# Estimates from a network trained on simulations for real and hypothetical materials (not calculations)

Th<sub>4</sub>P<sub>3</sub>Se [Cmmm] | ML-r2SCAN+rVV10 | shear modulus: 54 GPa
Bi<sub>4</sub>In<sub>2</sub>Te<sub>9</sub> [P-3c1] | ML-r2SCAN+rVV10 | shear modulus: 16 GPa